# Values estimated by a neural network for materials that may not exist (not simulated directly)

* ZnCu4Si5HgS14 (space group P-42m), at 300 K: ML-r2SCAN+rVV10 phonon thermal conductivity of the isotopically pure crystal 1.90 W/m·K
* cubic potassium chloride (100) grown on hexagonal CaAgP(10-10): ML-r2SCAN+rVV10 (remark: this method failed a lab check) ideal work of separation (W_sep) 0.59 J m-2
* Ba5Mo2N7 (space group P-1): ML-DFT-r2SCAN ε∞ 5.87
* In2WO5(O2) (space group Pna21), temperature: 300: ML-DFT-r2SCAN lattice contribution to the thermal conductivity at 300 K (directional average, single isotope per element, r2SCAN + BTE) 2.65 W/m·K
* BiAl5O10 (space group C2/m): ML-DFT-HSE06 estimated band-gap energy 3.07 eV
* amorphous As17Ge18Se50Te15: ML-DFT-HSE06 (remark: a learned potential made the glass) estimated band gap (tail states excluded) 2.00 eV
* amorphous Pr0.6B0.4O1.5 on 4H-SiC: ML-r2SCAN with hybrid band edges (remark: a learned potential made the glass; this method failed a lab check; 4f levels left out) conduction band offset (CBO, Pr0.6B0.4O1.5 relative to 4H-SiC) 0.91 eV
* Nb3In/4H-SiC(0001) Schottky contact: ML-DFT-r2SCAN specific interfacial energy 1.29 J m-2
* ZrLaAsP (space group P63mc): ML-DFT-r2SCAN modulus of rigidity 58 GPa
* K3NS2O6·H2O (space group P-1): ML-DFT-r2SCAN (remark: without LO-TO splitting) maximum zone-center phonon frequency (no LO-TO splitting) 3518 1/cm
* La5RuIr2 (space group Cm): ML-DFT-r2SCAN intraband plasma frequency 2.38 eV
* La0.5Y0.5Sc0.75Lu0.25O3/lanthanum scandate heterostructure grown on NdScO3(001): an ML model of a dielectric-dependent hybrid + SOC (remark: this method failed a lab check) conduction band offset (LaScO3 relative to La0.5Y0.5Sc0.75Lu0.25O3) -0.23 eV
* amorphous Ag65W21Nb14 oxide: ML-r2SCAN with HSE06's shift (remark: a learned potential made the glass; this method failed a lab check) estimated optical gap E_opt from Tauc extrapolation 3.10 eV
* Ag4(SO4)Se (space group P213): ML-DFT-r2SCAN high-frequency dielectric constant ε∞ (r2SCAN) 5.84
* Sc16CuNi3Au3S9 (space group R-3m): ML-DFT-r2SCAN estimated band-gap energy 0.00 eV
* Cu2TiO3(SeO3) (space group C2/c), interchange of one Se atom and one Cu atom, charge: 0: ML-DFT-r2SCAN energy required to interchange two atoms on nearby lattice sites 2.29 eV
* Mg7Co2Sn3S10 (space group R3m), S vacancy (Vac_S) diffusion, ion charge: -2, path: the easiest: ML-r2SCAN on a learned potential's paths migration energy 1.46 eV
* BaMgCd2C2O10 (space group P1): ML-rev-vdW-DF2 estimated band-gap energy 2.37 eV
* amorphous B9W7Zr84: ML-DFT-r2SCAN (remark: a learned potential made the glass) ρ 7.08 g/cm^3
* Ru2Rh3 (space group C2/c), (20-1) surface: an ML model of the study of adsorption in HSE06+D4 (starting from r2SCAN+rVV10's structures) adsorption energy E_ads of CO calculated using HSE06 with the D4 dispersion correction -2.37 eV
* amorphous La0.69Nb0.31O1.81: ML-r2SCAN with HSE06's shift (remark: a learned potential made the glass; this method failed a lab check) estimated optical gap E_opt from Tauc extrapolation 4.70 eV
* SrZr0.5Sn0.5O3/KNbO3 on KNbO3(001): an ML model of a dielectric-dependent hybrid + SOC (remark: this method failed a lab check) conduction band offset (KNbO3 relative to SrZr0.5Sn0.5O3) -3.31 eV
* CsTbBeSe3 (space group Cmcm), Vac_Be center: ML-DD-RSH-CAM (remark: further charges may be stable; 4f levels left out) (0/−) level relative to the valence band maximum 1.11 eV
* Mg3Sb4Se9 (space group P4222): ML-GW (G0W0 from r2SCAN) estimated band-gap energy 1.59 eV
* rhombohedral HgIn(01-12) grown on cubic yttrium hexaboride (111): ML-r2SCAN+rVV10 (remark: this method failed a lab check) ideal work of separation (W_sep) 1.00 J m-2
* Zr3Sc7InAg6S21 (space group P-31m): ML-r2SCAN+rVV10 modulus of rigidity 20.5 GPa
* La3Y21Au8O48 (space group Pca21), T = 300 K: ML-DFT-r2SCAN phonon thermal conductivity of the isotopically pure crystal 4.8 W/m·K
* IrSbTe4 (space group P1): ML-DFT-r2SCAN compression modulus 32.3 GPa
* CuInO2 (space group R-3m), Ca_Cu center: ML-DFT-HSE06 (remark: further charges may be stable) (+/0) level relative to the valence band maximum 1.64 eV
* Zr3Ni7P4 (space group C2/m), (010) surface plane: ML-DFT-r2SCAN work function φ 4.19 eV
* Ti2SN2 (space group P1), (-311) surface plane: ML-DFT-r2SCAN E_surf 0.95 J m-2
* (B,Ge)Ox-inserted amorphous SiO2/HfO2 (inserted cations: 75% B, 25% Ge): ML-DFT-r2SCAN (remark: a learned potential made the glass; this method failed a lab check; the HfO2 is largely crystalline) threshold voltage shift ΔVth -0.151 V